Machine-learning estimates, not calculations

At the estimated r2SCAN+rVV10 level, a ScGe$_{2}$(021) (Cmcm)/Nb(100) (Im$\bar{3}$m) stack shows a work of separation of 3.8 J m⁻².
At the estimated r2SCAN+rVV10 level, WSi$_{2}$(101) covered by Zr(0001) (remark: this method has passed no lab check, and failed one on pairs that react) shows a work of separation of 4.2 J m⁻².
According to estimated r2SCAN+rVV10, Na$_{2}$O(111) covered by Cu(001) (remark: this method failed a lab check: a work of adhesion's change between two substrates) has a work of separation of 0.6 J m⁻².
According to estimated r2SCAN+rVV10, a BaNb$_{4}$O$_{6}$(001) (P4/mmm)/CdTe(100) (F$\bar{4}$3m) stack (remark: this method failed a lab check: work of separation) has a work of separation of 0.7 J m⁻².
At the estimated r2SCAN+rVV10 level, an AlAs(100) (F$\bar{4}$3m)/ScF$_{3}$(100) (Pm$\bar{3}$m) stack shows a work of separation of 1.3 J m⁻².
At the estimated r2SCAN+rVV10 level, R-3m CuGaO2(01-12) on P4/nmm LaOBr(001) shows a work of separation of 0.4 J m⁻².
At the estimated r2SCAN+rVV10 level, a Ni$_{3}$Sn$_{4}$(100) (C2/m)/YPd$_{3}$(111) (Pm$\bar{3}$m) stack shows a work of separation of 2.7 J m⁻².
At the estimated r2SCAN+rVV10 level, ReB$_{2}$(11$\bar{2}$0) covered by Nb(110) (remark: this method has passed no lab check, and failed one on pairs that react) shows a work of separation of 5.3 J m⁻².